Estimates from a network trained on simulations (not calculations):

We ran ML-DFT-r2SCAN on kesterite SnBeCu2Se4 (for T = 300 K) and found that its monoisotopic lattice thermal conductivity is 6.4 W/(m K).

When amorphous Ge5Te80S15 is calculated with ML-r2SCAN+rVV10 (remark: a learned potential made the glass), the mass per unit volume is 5.29 g/cm^3.